formula; space group; theory; result
Ba5Ge2N6; C2/m; ML-r2SCAN+rVV10; mh* 2.43 m0
PuK2P3O12; R-3m; ML-DFT-r2SCAN; mh* 5.7 m0
Si5H11NPt5S; P-1; ML-r2SCAN+rVV10; mh* 0.86 m0
Y3AsO6; Cmc21; ML-DFT-r2SCAN; mh* 2.84 m0
In2AgCsCl8; R-3; ML-r2SCAN+rVV10; mh* 8.7 m0
InCSO3F3; P-1; ML-r2SCAN+rVV10; mh* 3.13 m0
CeCuTlSe3; Cmcm; ML-HSE06 with spin-orbit coupling where it matters, averaged at 300 K, over all directions; avg. mh* at the HSE06 level 1.67 m0
Na2TeI6; R-3; ML-r2SCAN+rVV10; mh* 2.33 m0